# Predictions of a model fitted to DFT for possibly hypothetical materials (not first-principles results)

| crystal | symmetry | method | remark | result |
|---|---|---|---|---|
| largely disordered Lu on amorphous Al2O3 | - | ML-r2SCAN meta-GGA | a learned potential made the glass; this method failed a lab check | effective work function (EWF) 3.3 eV |
| Ca2Mg2ThGe3O12 | Ibca | ML-r2SCAN meta-GGA | without LO-TO splitting | highest Γ-point phonon frequency 812 1/cm |
| GdSi2 on Ge(110) | - | ML-r2SCAN meta-GGA | - | interfacial energy per unit area (γ_int) -0.1 J/m^2 |
| hafnium germanate | I41/amd | ML-r2SCAN meta-GGA | - | r2SCAN high-frequency relative permittivity 3.9 |
| RbCuAu2S2 | C2/m | ML-r2SCAN meta-GGA | - | r2SCAN high-frequency relative permittivity 5.7 |
| ZnGaSnAsS2 | R3m | ML-r2SCAN meta-GGA | - | r2SCAN-BTE orientationally averaged lattice thermal conductivity at 300 K in the isotopically pure limit 8 W/(m K) |
| (0 0 1)-oriented Hf5Pd25Te8 surface | I4/m | ML-r2SCAN meta-GGA | - | E_ads(H) from r2SCAN -0.2 eV |
| amorphous Si84Al16 oxynitride with 39% N | - | ML-r²SCAN with HSE06's shift | a learned potential made the glass; this method failed a lab check | predicted Tauc band gap 5.4 eV |